formula  symmetry  case  method  remark  result
LiK$_{3}$Si$_{4}$(101)  Pnma  from the bulk band edges  ML-HSE06  -  VBM depth below vacuum 3.03 eV
amorphous Sc55La30Mg15 oxynitride with 34% N  -  -  ML-r²SCAN  a learned potential made the glass  predicted band gap including tail states 2.60 eV
HfZrSiO$_{x}$ glass (Hf:Zr:Si = 45:39:16)  -  -  ML-r²SCAN+rVV10  a learned potential made the glass  E-modulus 129 GPa
P6/mmm ThIr5(0001) on F-43m GaSb(110), fit 3  -  -  ML-r²SCAN+rVV10 with HSE06 band edges  this method failed a lab check  n-type SBH 0.40 eV
CdTl$_{2}$SiTe$_{4}$(101)  I$\bar{4}$2m  from the bulk band edges  ML-r²SCAN+rVV10  -  VBM depth below vacuum 4.59 eV
Mo$_{4}$Cs$_{2}$O$_{13}$  C222$_{1}$  -  ML-r²SCAN  -  G-modulus 10.7 GPa
SnMn$_{2}$Br$_{6}$  C2/m  -  ML-r²SCAN+U+rVV10  -  hole effective mass m$_{h}$* 1.62 m_0
Zn0.5625Mg0.4375S/Zn0.75Mg0.25S on Zn0.875Mg0.125S(110)  -  -  ML-HSE06 + spin-orbit coupling  this method failed a lab check  conduction band discontinuity ΔE$_{c}$ (positive if higher in Zn$_{0.75}$Mg$_{0.25}$S) -0.08 eV
InSb/In$_{0.9375}$Ga$_{0.0625}$As$_{0.1875}$P$_{0.8125}$ interface on a (001) InP substrate  -  -  ML-HSE06 + spin-orbit coupling  this method failed a lab check  valence band discontinuity ΔE$_{v}$ (positive if higher in InSb) 1.46 eV
NiZnO$_{2}$  P4/m  -  ML-HSE06  -  total (electronic + ionic) dielectric constant 8.8
BaAuSb2  Cmcm  -  ML-PBEsol + spin-orbit coupling  -  electron-phonon resistivity at 300 K 37.7 micro-ohm cm
Sc5Pd4Si6  Immm  -  ML-r²SCAN  -  G-modulus 77 GPa